Neither calculated nor measured, every value below is a machine-learned model's estimate of what the named method would find. Some random noise has been added.

ML-estimated r2SCAN | ZrSi on Ge(110) with substitutional Sn on the Ge site at the interface (remark: an idealized interface) | dopant segregation energy (best interface site relative to the semiconductor interior, negative if the interface is preferred) | -0.5 eV
The ML-estimated r2SCAN data give the bulk-to-interface transfer energy (dopant energy at the best interface site minus that in the semiconductor) for an interface between PdGe (MnP type) and Ge(111) containing the Pd interstitial (remark: an idealized interface) as about -1.5 eV.
Our ML-estimated r2SCAN estimate of the interface segregation energy for In on a host lattice site located at the Si(110)/ScAl3 (Cu3Au type) boundary (remark: an idealized interface) is -1.34 eV.
For the segregation energy per dopant atom for one Zr atom in an interstitial position at an interface site in the GdSi (FeB type)/Si(110) stack (remark: an idealized interface), the ML-estimated r2SCAN value is -3.8 eV.
For reference, the ML-estimated r2SCAN interface segregation energy for the vanadium interstitial at an interface site in the MnSi/SiGe(001) stack (remark: an idealized interface) is about -2.47 eV.
When the N_Si substitutional defect sitting between the TaGe2 (CrSi2 type) film and the Si(001) surface (remark: an idealized interface) is treated with ML-estimated r2SCAN, the dopant segregation energy is about -2.2 eV.
System: a single Mg atom replacing Ge at the interface that Ge(110) forms with Na (remark: an idealized interface); functional: ML-estimated r2SCAN; segregation energy (best interface site versus semiconductor bulk, negative values favour pile-up): -1.2 eV.
For the W interstitial located at the Ge(111)/Ru2Si (Co2Si type) boundary (remark: an idealized interface), ML-estimated r2SCAN gives the segregation energy (minimum dopant energy over interface sites minus its energy within the semiconductor) as -4.14 eV.
For the best-site segregation energy of a single Al interstitial at the buried interface of Rh2Ge-covered Si(001) (remark: an idealized interface), ML-estimated r2SCAN yields -3.81 eV.
For Al on a host lattice site at the interface of amorphous Ti0.8Si0.2O2 on SiGe(001) (remark: an idealized interface; a learned potential made the glass), the segregation energy expected from ML-estimated r2SCAN is -1.2 eV.
Checked the ML-estimated r2SCAN interfacial segregation energy (energy at the preferred interface site, taking the semiconductor interior as zero) for the Ga_Si substitutional defect at the junction of NbIr and Si(110) (remark: an idealized interface) and got -1.0 eV.
The table lists the ML-estimated r2SCAN interface segregation energy (lowest-energy interface site minus semiconductor bulk site) for Bi substituting for Si at the junction of ZrGa (relaxed from COD 1522708) and Si(110) (remark: an idealized interface) as -0.98 eV.
The value we adopt for the ML-estimated r2SCAN interface segregation energy (lowest-energy interface site minus semiconductor bulk site) of Rh2Ge on SiGe(001) with Ga occupying one Si site at the interface (remark: an idealized interface) is about -0.5 eV.
Within the ML-estimated r2SCAN approximation, the dopant segregation energy (best interface site relative to the semiconductor interior, negative if the interface is preferred) for an interstitial Nb atom sitting between the amorphous Sc0.8Y0.2O1.5 film and the Si(001) surface (remark: an idealized interface; a learned potential made the glass) takes the value about -0.2 eV.
For the bulk-to-interface transfer energy (dopant energy at the best interface site minus that in the semiconductor) for In at a site normally held by Si at the boundary between Si(001) and a film of IrSn (remark: an idealized interface), the ML-estimated r2SCAN value is -1.92 eV.
Using ML-estimated r2SCAN, we find that the segregation energy (negative when the best interface site is more stable than a site inside the semiconductor) for Na at an interstitial site at the boundary between Si(111) and a film of In (remark: an idealized interface) is -1.8 eV.
Estimated minimum segregation energy (interface minus semiconductor interior, at the most favourable site) for a single In atom replacing Ge sitting between the YSb film and the Ge(001) surface (remark: an idealized interface) (ML-estimated r2SCAN): -1.1 eV.
Applied to Cu at an interstitial site at the interface of LaSi2 on SiGe(001) (remark: an idealized interface), ML-estimated r2SCAN gives the bulk-to-interface transfer energy (dopant energy at the best interface site minus that in the semiconductor) as about -1.48 eV.
